Rough figures, taken from calculations and perturbed at random.

The approximate HSE06 + SOC prediction for the valence band offset E_v(first layer) − E_v(second layer) of AlN/Ga0.8125Al0.1875N, coherently strained to (0001)-oriented GaN (remark: this method failed a lab check: barrier for holes) is -0.47 eV.
For β-Al0.75Ga1.25O3/β-Al1.5In0.5O3 on β-AlIn0.25Ga0.75O3(001) (remark: this method failed a lab check: barrier for holes), we find the approximate dielectric-dependent hybrid + SOC valence band offset E_v(first layer) − E_v(second layer) to be 0.08 eV.
The approximate HSE06 + SOC data give the valence band offset E_v(first layer) − E_v(second layer) for Ge0.75Si0.25/Ge0.40625Si0.59375, coherently strained to (001)-oriented Si0.25Ge0.75 as 0.25 eV.
System: In0.4375Al0.5625As0.0625P0.9375/In0.0625Al0.875Ga0.0625As, coherently strained to (001)-oriented GaAs; functional: approximate HSE06 + SOC; valence band offset E_v(first layer) − E_v(second layer): -0.3 eV.
Evaluating the valence band offset E_v(first layer) − E_v(second layer) for Mg0.625Hg0.375Te/Mg0.375Hg0.625Te, coherently strained to (001)-oriented Cd0.5625Mg0.4375Te with approximate HSE06 + SOC gives -0.40 eV.
Turning to CaGe0.25Ti0.75O3/SrTi0.5Sn0.5O3, coherently strained to (001)-oriented SrTiO3, the approximate dielectric-dependent hybrid + SOC valence band offset E_v(first layer) − E_v(second layer) amounts to about 0.2 eV.
Entry for Si0.03125Ge0.875Sn0.09375/Ge, coherently strained to (001)-oriented Ge: approximate HSE06 + SOC valence band offset E_v(first layer) − E_v(second layer) = 0.37 eV.
Method: approximate HSE06 + SOC; property: valence band offset E_v(first layer) − E_v(second layer); structure: Ge/Si, coherently strained to (001)-oriented Si0.21875Ge0.78125; value: about 0.57 eV.
When Ge0.4375Si0.5625/Ge0.96875Si0.03125, coherently strained to (001)-oriented Si0.25Ge0.75 is treated with approximate HSE06 + SOC, the valence band offset E_v(first layer) − E_v(second layer) is about -0.77 eV.
If approximate HSE06 + SOC is used for AlSb0.3125As0.6875/AlSb0.5P0.5, coherently strained to (001)-oriented AlAs0.6875Sb0.3125, the resulting valence band offset E_v(first layer) − E_v(second layer) is -0.1 eV.
Within approximate HSE06 + SOC, the valence band offset E_v(first layer) − E_v(second layer) for In0.625Ga0.375Sb/InAs0.3125Sb0.6875 on InAs0.3125Sb0.6875(110) (remark: a layer has next to no gap) comes to about 0.0 eV.
Q: What is the approximate HSE06 + SOC valence band offset E_v(first layer) − E_v(second layer) for AlAs/In0.25Al0.5Ga0.25As0.875P0.125 on AlAs(001)? A: about -0.4 eV.
